{"formula": "Al host with Nb solute at T = 400 K", "xc": "ML-r²SCAN", "free energy of grain boundary segregation [eV]": -0.39}
{"formula": "Ru host with Mg solute at T = 800 K", "xc": "ML-r²SCAN", "free energy of grain boundary segregation [eV]": -0.56}
{"formula": "Al host with Br solute at T = 650 K", "xc": "ML-r²SCAN", "free energy of grain boundary segregation [eV]": -1.62}
{"formula": "Tl in Al at 900 K", "xc": "ML-r²SCAN", "free energy of grain boundary segregation [eV]": -0.73}
{"formula": "Mo host with Li solute at T = 750 K", "xc": "ML-r²SCAN", "free energy of grain boundary segregation [eV]": -0.57}
{"formula": "I in Mo at 800 K", "xc": "ML-r²SCAN", "free energy of grain boundary segregation [eV]": -1.70}
{"formula": "Ni host with Tl solute at T = 800 K", "xc": "ML-r²SCAN", "free energy of grain boundary segregation [eV]": -0.96}
{"formula": "Pt host with Mg solute at T = 450 K", "xc": "ML-r²SCAN", "free energy of grain boundary segregation [eV]": 0.00}